compound & symmetry & system & theory & result \\
\hline
FeGaBO4 & R-3, No. 148 & (0001) surface & ML-r2SCAN meta-GGA & IP 3.81 eV \\
Ru2TeSe3 & Pm, No. 6 & (102) surface & ML-r²SCAN+rVV10 & γ_surf 1.12 J m⁻² \\